Machine-learning estimates, not calculations

When Ag (111) (Fm-3m) on Cd (0001) (P6_3/mmc) is calculated with estimated r2SCAN+rVV10, the work of separation is 1.8 J/m².

We ran estimated r2SCAN+rVV10 on TaIr3 (110) (Pm-3m) on SrTl (111) (Pm-3m) and found that its work of separation is 3 J/m².

When Pnnm RuSb2(101) on Fm-3m TmN(100) is calculated with estimated r2SCAN+rVV10, the work of separation is 1.5 J/m².

We ran estimated r2SCAN+rVV10 on Zr2InN (10-10) (P6_3/mmc) on LiTl (100) (Pm-3m) and found that its work of separation is 1.2 J/m².

We ran estimated r2SCAN+rVV10 on ZrN (100) (Fm-3m) on CaCl2 (010) (Pnnm) (remark: this method failed a lab check: work of separation) and found that its work of separation is 0.5 J/m².

When Zn (10-10) (P6_3/mmc) on RbNdS2 (0001) (R-3m) is calculated with estimated r2SCAN+rVV10 (remark: this method failed a lab check: work of separation), the work of separation is 0.3 J/m².

When In (001) (I4/mmm) on SnTe (111) (Fm-3m) is calculated with estimated r2SCAN+rVV10 (remark: this method failed a lab check: work of separation), the work of separation is 0.6 J/m².

We ran estimated r2SCAN+rVV10 on Pnma BaCu2Se2(100) on F-43m BeS(110) and found that its work of separation is 0.5 J/m².